scandium in ruthenium at 550 K
functional: ML-r²SCAN
Gibbs energy of GB segregation: -0.6 eV

nickel in ruthenium at 600 K
functional: ML-r²SCAN
Gibbs energy of GB segregation: -0.4 eV